# ML estimates

We ran ML-DFT (r2SCAN) on La3Mg7Tl4 (C2/m) and found that its CIELAB lightness L* is 81.0.

We ran ML-DFT (r2SCAN) on RhSc6In6 (Immm) and found that its CIELAB lightness L* is 76.2.

When Ti2CoGe (P4/mmm) is calculated with ML-DFT (r2SCAN), the CIELAB lightness L* is 76.5.

We ran ML-DFT (r2SCAN) on Ru2SbGe (P4/mmm) and found that its CIELAB lightness L* is 77.1.

When Bi25Ir18Rh12S10 (P-4m2) is calculated with ML-DFT (r2SCAN), the CIELAB lightness L* is 76.2.

We ran ML-r²SCAN+rVV10 on RhIrTa2Te4 (P-1) and found that its CIELAB lightness L* is 70.4.

When SrW2Cu2 (P4/mbm) is calculated with ML-DFT (r2SCAN), the CIELAB lightness L* is 77.2.

When GdPtGe (Pnma) is calculated with ML-DFT (r2SCAN), the CIELAB lightness L* is 71.8.

We ran ML-DFT (r2SCAN) on Sc2Mo3Si4 (Pnma) and found that its CIELAB lightness L* is 76.2.

When LaNiZn2Ge (Imm2) is calculated with ML-DFT (r2SCAN), the CIELAB lightness L* is 75.5.

When TiPdZnIn (F-43m) is calculated with ML-DFT (r2SCAN), the CIELAB lightness L* is 69.7.

We ran ML-DFT (r2SCAN) on Y5CuNi18Bi4As2 (C2/m) and found that its CIELAB lightness L* is 77.9.

When SrAs2 (Pnma) is calculated with ML-DFT (r2SCAN), the CIELAB lightness L* is 66.3.

When Na2Sc2Bi2S (I4/mmm) is calculated with ML-r²SCAN+rVV10, the CIELAB lightness L* is 68.7.

We ran ML-DFT (r2SCAN) on Fe2SnC (R-3m) and found that its CIELAB lightness L* is 77.8.

We ran ML-DFT (r2SCAN) on Hf9PtAu2N3 (R-3c) and found that its CIELAB lightness L* is 75.6.

We ran ML-DFT (r2SCAN) on Sc4FePt5 (P4/mmm) and found that its CIELAB lightness L* is 77.4.

We ran ML-DFT (r2SCAN) on Ba2Y (I4/mmm) and found that its CIELAB lightness L* is 77.8.

We ran ML-DFT (r2SCAN) on BaRuZn (Imma) and found that its CIELAB lightness L* is 78.1.

When Ba2AgSn3Zn4 (P-4m2) is calculated with ML-DFT (r2SCAN), the CIELAB lightness L* is 78.4.

When Rb2Zr9Al3N5 (P-42m) is calculated with ML-r²SCAN+rVV10, the CIELAB lightness L* is 74.1.

We ran ML-DFT (r2SCAN) on SrRh6Ga12 (R-3m) and found that its CIELAB lightness L* is 76.7.

When PtVAl2 (Cmcm) is calculated with ML-DFT (r2SCAN), the CIELAB lightness L* is 76.9.

When Sc2SnN (R-3m) is calculated with ML-DFT (r2SCAN), the CIELAB lightness L* is 77.9.

When MgAg6Zn2 (P4_2/mnm) is calculated with ML-DFT (r2SCAN), the CIELAB lightness L* is 92.8.

When Y2ZrNi2W (Pmn2_1) is calculated with ML-DFT (r2SCAN), the CIELAB lightness L* is 78.3.

We ran ML-DFT (r2SCAN) on Ti12Nb6In6Sb2C (I-4m2) and found that its CIELAB lightness L* is 78.1.

We ran ML-DFT (r2SCAN) on Y2ErAl6Fe2Co6 (I-43m) and found that its CIELAB lightness L* is 76.6.

When Th2Co7B3 (P6/mmm) is calculated with ML-DFT (r2SCAN), the CIELAB lightness L* is 79.8.

When Y9Zr10Sc6Ge15 (Amm2) is calculated with ML-DFT (r2SCAN), the CIELAB lightness L* is 74.7.

We ran ML-DFT (r2SCAN) on AgGe4Sn (P-3m1) and found that its CIELAB lightness L* is 74.9.

We ran ML-DFT (r2SCAN) on Ba2MgPt7As3 (I-4m2) and found that its CIELAB lightness L* is 77.2.